Estimates for ideal, clean interfaces

At the ML-predicted r²SCAN+rVV10 level, ζ-Fe2N-type W2C(101) with a CoAl(110) overlayer (remark: this method has passed no lab check, and failed one on pairs that react) shows a reversible work per unit area to separate the interface into two free surfaces of 3.74 J/m².